Calculated results with some random noise added

## GaN, Sc–Ca complex (Sc_Ga–Ca_Ga)
approximate HSE06 results
transition level above valence band (+1/0): 0.01 eV

## monoclinic HfO2 (P21/c), Y–F complex (Y_Hf–F_O)
approximate HSE06 results
transition level above valence band (+1/0): 0.23 eV